Surrogate-model predictions

Crystal; Functional; Remark; Work of separation [J/m2]
cubic TaN(100) with a ScAs(100) overlayer; surrogate r²SCAN+rVV10; -; 1.5
MgTiO₃(0001) with an InTe(110) overlayer; surrogate r²SCAN+rVV10; this method failed a lab check: work of separation; 0.7
rhombohedral InSe(0001) with a SrGa₂Te₄(010) overlayer; surrogate r²SCAN+rVV10; -; 0.2
LiF(100) with a BaCu₂Se₂(100) overlayer; surrogate r²SCAN+rVV10; -; 0.4